Task: estimate the ML-r2SCAN meta-GGA result for a dilute Sr solute in Al [Fm-3m].
Answer: dissolution energy from the elemental solute 1.71 eV

Task: estimate the ML-r2SCAN meta-GGA result for a dilute Ta solute in hexagonal V [P63/mmc].
Answer: dissolution energy from the elemental solute 0.14 eV

Task: estimate the ML-r2SCAN meta-GGA result for a dilute P solute in face-centered cubic Pt.
Answer: dissolution energy from the elemental solute 0.37 eV

Task: estimate the ML-r2SCAN meta-GGA result for a dilute As solute in hexagonal Co [P63/mmc].
Answer: dissolution energy from the elemental solute 0.03 eV

Q: What does ML-r2SCAN meta-GGA give for a dilute La solute in hexagonal Ti [P63/mmc]?
A: The dissolution energy from the elemental solute is 1.86 eV.

Task: estimate the ML-r2SCAN meta-GGA result for a dilute Nb solute in face-centered cubic Pd.
Answer: dissolution energy from the elemental solute -2.61 eV

Task: estimate the ML-r2SCAN meta-GGA result for a dilute Ti solute in tetragonal Ge [I41/amd].
Answer: dissolution energy from the elemental solute 0.13 eV

Q: What does ML-r2SCAN meta-GGA give for a dilute La solute in fcc Ag?
A: The dissolution energy from the elemental solute is 0.04 eV.

Q: What does ML-r2SCAN meta-GGA give for a dilute Ba solute in fcc Cu?
A: The dissolution energy from the elemental solute is 4.31 eV.

Q: What does ML-r2SCAN meta-GGA give for a dilute Ta solute in bcc Cr?
A: The dissolution energy from the elemental solute is 0.64 eV.

Task: estimate the ML-r2SCAN meta-GGA result for a dilute Zr solute in cubic Ir [Fm-3m].
Answer: dissolution energy from the elemental solute -2.32 eV

Task: estimate the ML-r2SCAN meta-GGA result for a dilute Cu solute in fcc Au.
Answer: dissolution energy from the elemental solute 0.02 eV

Task: estimate the ML-r2SCAN meta-GGA result for a dilute Y solute in α-Ta.
Answer: dissolution energy from the elemental solute 2.10 eV